Surrogate-model predictions

ML-predicted r2SCAN+rVV10 gives PtAs2(100) with a cubic CdSe(110) overlayer a W_sep of 0.69 J/m2. ML-predicted r2SCAN+rVV10 gives SiO2(101) (I-42d) with a TaSb2(001) overlayer (remark: this method failed a lab check: work of separation) a W_sep of 2.54 J/m2. ML-predicted r2SCAN+rVV10 predicts that R-3m KSmS2(0001) on P-421m BaSe3(100) has a W_sep of 0.4 J/m2. ML-predicted r2SCAN+rVV10 predicts that Pm-3m AuZn(100) on Fm-3m PbS(111) (remark: this method failed a lab check: work of separation) has a W_sep of 0.85 J/m2. ML-predicted r2SCAN+rVV10 predicts that SiC(111)B (F-43m) with a MgPSe3(0001) overlayer has a W_sep of 0.66 J/m2. ML-predicted r2SCAN+rVV10 gives Ti2O(0001) with a HfB12(110) overlayer a W_sep of 6.09 J/m2. ML-predicted r2SCAN+rVV10 gives Pm-3m HfRu(100) on P4/mmm K2PdCl4(001) (remark: this method failed a lab check: work of separation) a W_sep of 1.49 J/m2. ML-predicted r2SCAN+rVV10 gives Cmcm SrSn(010) on R-3 CaSnO3(01-12) (remark: this method failed a lab check: work of separation) a W_sep of 0.93 J/m2. ML-predicted r2SCAN+rVV10 predicts that LaSeF(10-10) with a 1T'-MoTe2(001) overlayer (remark: this method failed a lab check: work of separation) has a W_sep of 0.2 J/m2. ML-predicted r2SCAN+rVV10 gives TaIrTe4(001) with a TiW(110) [bcc (110)] overlayer a W_sep of 1.62 J/m2. ML-predicted r2SCAN+rVV10 gives PbSb2O6(10-11) with a ZnSnSb2(110) overlayer a W_sep of 0.9 J/m2. ML-predicted r2SCAN+rVV10 gives Fm-3m ThGe(100) on Pmn21 WTe2(001) a W_sep of 0.75 J/m2. ML-predicted r2SCAN+rVV10 gives I4/mcm Zr2Ni(101) on P3121 Te(10-10) (remark: this method failed a lab check: work of separation) a W_sep of 3.38 J/m2. ML-predicted r2SCAN+rVV10 predicts that Zr5Al3C(10-10) with a ZrGe2(010) overlayer has a W_sep of 3.35 J/m2. ML-predicted r2SCAN+rVV10 gives Mg2SiO4(100) with a W2C(101) overlayer (remark: this method failed a lab check: work of separation) a W_sep of 1.8 J/m2. ML-predicted r2SCAN+rVV10 predicts that Ibam Ba2ZnAs2(010) on P4/nmm BaZrN2(001) has a W_sep of 0.51 J/m2. ML-predicted r2SCAN+rVV10 predicts that BaMgF4(010) with a ferroelectric orthorhombic HfO2(110) overlayer has a W_sep of 1.14 J/m2. ML-predicted r2SCAN+rVV10 predicts that CaAg(111) with a Mo2C(111) overlayer has a W_sep of 2.34 J/m2. ML-predicted r2SCAN+rVV10 gives Os(0001) with a MoGe2(001) overlayer a W_sep of 4.22 J/m2. ML-predicted r2SCAN+rVV10 predicts that the ZrSi(111)–Au(001) interface (remark: this method has passed no lab check, and failed one on pairs that react) has a W_sep of 2.82 J/m2. ML-predicted r2SCAN+rVV10 gives Fm-3m LuS(100) on Im-3m Mo(100) a W_sep of 2.45 J/m2. ML-predicted r2SCAN+rVV10 gives Cmcm CaAg(010) on Fm-3m Ir(111) a W_sep of 2.94 J/m2. ML-predicted r2SCAN+rVV10 predicts that Cu3Sn(021) with a WN(10-10) overlayer has a W_sep of 1.1 J/m2. ML-predicted r2SCAN+rVV10 predicts that cubic CdS(111)B with a TaO2(100) overlayer (remark: this method failed a lab check: work of separation) has a W_sep of 0.42 J/m2. ML-predicted r2SCAN+rVV10 gives the corundum-structured Ga2O3(0001)–Ce(111) interface (remark: this method failed a lab check: a work of adhesion's change between two substrates) a W_sep of 2.48 J/m2. ML-predicted r2SCAN+rVV10 gives TiAl(110) with a NbB2(10-11) overlayer a W_sep of 3.39 J/m2. ML-predicted r2SCAN+rVV10 gives Bi2Al4O9(100) with a SiGe(110) overlayer a W_sep of 1.45 J/m2. ML-predicted r2SCAN+rVV10 predicts that Fm-3m ZrC(100) on Pm-3m LaPb3(100) has a W_sep of 1.49 J/m2. ML-predicted r2SCAN+rVV10 gives Pnnm Pd2B(110) on I4/mmm Ba2ZnN2(110) (remark: this method failed a lab check: work of separation) a W_sep of 1.46 J/m2. ML-predicted r2SCAN+rVV10 gives KCuO2(010) with a Ni3Se2(10-11) overlayer (remark: this method failed a lab check: work of separation) a W_sep of 0.24 J/m2. ML-predicted r2SCAN+rVV10 predicts that TaS2(0001) with a Ni3C(11-23) overlayer has a W_sep of 1.77 J/m2. ML-predicted r2SCAN+rVV10 gives the Mg-terminated KMgF3(001)–Ir(001) interface (remark: this method failed a lab check: a work of adhesion's change between two substrates) a W_sep of 0.62 J/m2.